At the ML-HSE06 + SOC level, the junction between In$_{0.6875}$Al$_{0.3125}$P and Ge, (110) orientation, at the in-plane lattice constant of In$_{0.875}$Al$_{0.125}$P (remark: this method failed a lab check) shows a VBM of In$_{0.6875}$Al$_{0.3125}$P relative to Ge of -1.17 eV. According to ML-HSE06 + SOC, the junction between GaAs$_{0.6875}$Sb$_{0.3125}$ and AlAs$_{0.625}$Sb$_{0.375}$, (001) orientation, at the in-plane lattice constant of InP (remark: this method failed a lab check) has a VBM of GaAs$_{0.6875}$Sb$_{0.3125}$ relative to AlAs$_{0.625}$Sb$_{0.375}$ of 0.46 eV. According to ML-HSE06 + SOC, GaAs0.8125P0.1875/In0.4375Al0.375Ga0.1875Sb on GaAs(001) (remark: this method failed a lab check) has a VBM of GaAs$_{0.8125}$P$_{0.1875}$ relative to In$_{0.4375}$Al$_{0.375}$Ga$_{0.1875}$Sb of -1.15 eV. At the ML-HSE06 + SOC level, In0.1875Ga0.8125As0.625P0.125Sb0.25/Cd0.125Mg0.875S0.625Se0.375 on Zn0.625Cd0.375Se(001) (remark: this method failed a lab check) shows a VBM of In$_{0.1875}$Ga$_{0.8125}$As$_{0.625}$P$_{0.125}$Sb$_{0.25}$ relative to Cd$_{0.125}$Mg$_{0.875}$S$_{0.625}$Se$_{0.375}$ of 2.18 eV. According to ML-HSE06 + SOC, InP0.0625Sb0.9375/InSb on Zn0.1875Cd0.8125Te(001) (remark: this method failed a lab check) has a VBM of InP$_{0.0625}$Sb$_{0.9375}$ relative to InSb of -0.05 eV. At the ML-HSE06 + SOC level, the junction between Al$_{0.25}$Ga$_{0.75}$As and Al$_{0.625}$Ga$_{0.375}$P, (001) orientation, at the in-plane lattice constant of GaP (remark: this method failed a lab check) shows a VBM of Al$_{0.25}$Ga$_{0.75}$As relative to Al$_{0.625}$Ga$_{0.375}$P of 0.95 eV. According to ML-HSE06 + SOC, the junction between In$_{0.8125}$Ga$_{0.1875}$As and AlAs$_{0.3125}$P$_{0.375}$Sb$_{0.3125}$, (001) orientation, at the in-plane lattice constant of InP (remark: this method failed a lab check) has a VBM of In$_{0.8125}$Ga$_{0.1875}$As relative to AlAs$_{0.3125}$P$_{0.375}$Sb$_{0.3125}$ of 0.22 eV. According to ML-HSE06 + SOC, the junction between In$_{0.0625}$Ga$_{0.9375}$As$_{0.8125}$Sb$_{0.1875}$ and Si$_{0.09375}$Ge$_{0.90625}$, (001) orientation, at the in-plane lattice constant of GaSb (remark: this method failed a lab check) has a VBM of In$_{0.0625}$Ga$_{0.9375}$As$_{0.8125}$Sb$_{0.1875}$ relative to Si$_{0.09375}$Ge$_{0.90625}$ of -0.32 eV. At the ML-HSE06 + SOC level, In0.1875Al0.5625Ga0.25N/Al0.8125Ga0.1875N on GaN(0001) (remark: this method failed a lab check) shows a VBM of In$_{0.1875}$Al$_{0.5625}$Ga$_{0.25}$N relative to Al$_{0.8125}$Ga$_{0.1875}$N of 0.28 eV. At the ML-HSE06 + SOC level, the junction between GaAs$_{0.125}$P$_{0.625}$Sb$_{0.25}$ and Zn$_{0.3125}$Cd$_{0.6875}$S, (001) orientation, at the in-plane lattice constant of GaP (remark: this method failed a lab check) shows a VBM of GaAs$_{0.125}$P$_{0.625}$Sb$_{0.25}$ relative to Zn$_{0.3125}$Cd$_{0.6875}$S of 1.61 eV. At the ML-HSE06 + SOC level, Si0.875Ge0.125/Si0.46875Ge0.53125 on Si0.75Ge0.25(001) (remark: this method failed a lab check) shows a VBM of Si$_{0.875}$Ge$_{0.125}$ relative to Si$_{0.46875}$Ge$_{0.53125}$ of -0.37 eV. At the ML-HSE06 + SOC level, the junction between Al$_{0.8125}$Ga$_{0.1875}$P and AlAs$_{0.4375}$P$_{0.5625}$, (001) orientation, at the in-plane lattice constant of In$_{0.1875}$Al$_{0.8125}$P (remark: this method failed a lab check) shows a VBM of Al$_{0.8125}$Ga$_{0.1875}$P relative to AlAs$_{0.4375}$P$_{0.5625}$ of -0.10 eV. According to ML-HSE06 + SOC, the junction between In$_{0.5}$Ga$_{0.5}$Sb and AlSb, (001) orientation, at the in-plane lattice constant of In$_{0.125}$Ga$_{0.875}$Sb (remark: this method failed a lab check) has a VBM of In$_{0.5}$Ga$_{0.5}$Sb relative to AlSb of 0.58 eV. At the ML-HSE06 + SOC level, In0.5625Al0.1875Ga0.25As/In0.1875Al0.8125As0.8125Sb0.1875 on InP(001) (remark: this method failed a lab check) shows a VBM of In$_{0.5625}$Al$_{0.1875}$Ga$_{0.25}$As relative to In$_{0.1875}$Al$_{0.8125}$As$_{0.8125}$Sb$_{0.1875}$ of 0.08 eV. At the ML-HSE06 + SOC level, the junction between AlP and Al$_{0.1875}$Ga$_{0.8125}$P, (001) orientation, at the in-plane lattice constant of GaAs (remark: this method failed a lab check) shows a VBM of AlP relative to Al$_{0.1875}$Ga$_{0.8125}$P of -0.50 eV. At the ML-HSE06 + SOC level, the junction between In$_{0.25}$Ga$_{0.75}$As$_{0.3125}$Sb$_{0.6875}$ and AlAs$_{0.0625}$Sb$_{0.9375}$, (001) orientation, at the in-plane lattice constant of InAs (remark: this method failed a lab check) shows a VBM of In$_{0.25}$Ga$_{0.75}$As$_{0.3125}$Sb$_{0.6875}$ relative to AlAs$_{0.0625}$Sb$_{0.9375}$ of 0.35 eV. At the ML-HSE06 + SOC level, In0.8125Ga0.1875As/In0.875Ga0.125P on In0.875Al0.125As(001) (remark: this method failed a lab check) shows a VBM of In$_{0.8125}$Ga$_{0.1875}$As relative to In$_{0.875}$Ga$_{0.125}$P of 0.25 eV. At the ML-HSE06 + SOC level, the junction between In$_{0.5}$Ga$_{0.5}$P and Al$_{0.5}$Ga$_{0.5}$As$_{0.4375}$Sb$_{0.5625}$, (110) orientation, at the in-plane lattice constant of In$_{0.125}$Al$_{0.875}$As (remark: this method failed a lab check) shows a VBM of In$_{0.5}$Ga$_{0.5}$P relative to Al$_{0.5}$Ga$_{0.5}$As$_{0.4375}$Sb$_{0.5625}$ of -0.90 eV. According to ML-HSE06 + SOC, InAs0.5625P0.4375/GaAs0.0625Sb0.9375 on GaAs0.4375P0.5625(001) (remark: this method failed a lab check) has a VBM of InAs$_{0.5625}$P$_{0.4375}$ relative to GaAs$_{0.0625}$Sb$_{0.9375}$ of -0.99 eV. At the ML-HSE06 + SOC level, the junction between Si$_{0.03125}$Ge$_{0.96875}$ and Si$_{0.84375}$Ge$_{0.15625}$, (001) orientation, at the in-plane lattice constant of Si (remark: this method failed a lab check) shows a VBM of Si$_{0.03125}$Ge$_{0.96875}$ relative to Si$_{0.84375}$Ge$_{0.15625}$ of 0.86 eV. At the ML-HSE06 + SOC level, the junction between Mg$_{0.1875}$Zn$_{0.8125}$O and In$_{0.25}$Al$_{0.75}$N, (0001) orientation, at the in-plane lattice constant of In$_{0.1875}$Ga$_{0.8125}$N (remark: this method failed a lab check) shows a VBM of Mg$_{0.1875}$Zn$_{0.8125}$O relative to In$_{0.25}$Al$_{0.75}$N of 0.10 eV. At the ML-HSE06 + SOC level, the junction between In$_{0.6875}$Al$_{0.3125}$As$_{0.75}$Sb$_{0.25}$ and Al$_{0.9375}$Ga$_{0.0625}$As$_{0.25}$Sb$_{0.75}$, (001) orientation, at the in-plane lattice constant of In$_{0.5625}$Al$_{0.4375}$As (remark: this method failed a lab check) shows a VBM of In$_{0.6875}$Al$_{0.3125}$As$_{0.75}$Sb$_{0.25}$ relative to Al$_{0.9375}$Ga$_{0.0625}$As$_{0.25}$Sb$_{0.75}$ of -0.02 eV. According to ML-HSE06 + SOC, the junction between GaAs$_{0.25}$Sb$_{0.75}$ and In$_{0.4375}$Ga$_{0.5625}$P, (001) orientation, at the in-plane lattice constant of InP (remark: this method failed a lab check) has a VBM of GaAs$_{0.25}$Sb$_{0.75}$ relative to In$_{0.4375}$Ga$_{0.5625}$P of 0.85 eV. According to ML-HSE06 + SOC, the junction between In$_{0.5625}$Al$_{0.4375}$As$_{0.875}$Sb$_{0.125}$ and In$_{0.875}$Al$_{0.125}$Sb, (001) orientation, at the in-plane lattice constant of GaSb (remark: this method failed a lab check) has a VBM of In$_{0.5625}$Al$_{0.4375}$As$_{0.875}$Sb$_{0.125}$ relative to In$_{0.875}$Al$_{0.125}$Sb of -0.81 eV.